Estimates from a network trained on simulations for possibly hypothetical materials (not simulated directly)

[ML-r²SCAN with HSE06's shift] amorphous Hf0.68Zr0.21Ba0.11O1.89 (remark: a learned potential made the glass; this method failed a lab check): predicted optical band gap (Tauc) = 5.37 eV
[ML-r²SCAN with HSE06's shift] amorphous La0.36Al0.33Hf0.31O1.655 (remark: a learned potential made the glass; this method failed a lab check): predicted optical band gap (Tauc) = 5.68 eV
[ML-r²SCAN with HSE06's shift] amorphous La0.44Hf0.37W0.19O1.97 (remark: a learned potential made the glass; this method failed a lab check): predicted optical band gap (Tauc) = 4.43 eV
[ML-r²SCAN with HSE06's shift] amorphous Te0.71Zn0.29O1.71 (remark: a learned potential made the glass; this method failed a lab check): predicted optical band gap (Tauc) = 3.70 eV
[ML-r²SCAN with HSE06's shift] amorphous As0.44Te0.4S0.16 (remark: a learned potential made the glass; this method failed a lab check): predicted optical band gap (Tauc) = 0.84 eV
[ML-r²SCAN with HSE06's shift] amorphous B73Co27 oxide (remark: a learned potential made the glass; this method failed a lab check): predicted optical band gap (Tauc) = 4.58 eV
[ML-r²SCAN with HSE06's shift] amorphous Ge0.3As0.22Te0.48 (remark: a learned potential made the glass; this method failed a lab check): predicted optical band gap (Tauc) = 0.55 eV
[ML-r²SCAN with HSE06's shift] amorphous HfAlOxNy (Hf:Al = 86:14, O:N = 50:50) (remark: a learned potential made the glass; this method failed a lab check): predicted optical band gap (Tauc) = 3.31 eV
[ML-r²SCAN with HSE06's shift] amorphous ZrYAlOxNy (Zr:Y:Al = 73:20:7, O:N = 53:47) (remark: a learned potential made the glass; this method failed a lab check): predicted optical band gap (Tauc) = 3.14 eV
[ML-r²SCAN with HSE06's shift] amorphous Y0.42Nb0.27Ti0.22Sc0.09O1.88 (remark: a learned potential made the glass; this method failed a lab check): predicted optical band gap (Tauc) = 4.41 eV
[ML-r²SCAN with HSE06's shift] amorphous Zn55Si23Ba22 oxynitride with 26% N (remark: a learned potential made the glass; this method failed a lab check): predicted optical band gap (Tauc) = 2.97 eV
[ML-r²SCAN with HSE06's shift] amorphous SiZrOxNy (Si:Zr = 70:30, O:N = 86:14) (remark: a learned potential made the glass; this method failed a lab check): predicted optical band gap (Tauc) = 4.66 eV